{"compound": "Re5Si4Sn5", "space_group": "C2/c", "method": "ML-DFT-r2SCAN", "predicted electronic band gap [eV]": 0.00}
{"compound": "Pd2CuCd", "space_group": "I4/mmm", "method": "ML-DFT-PBEsol", "elastic shear modulus [GPa]": 50}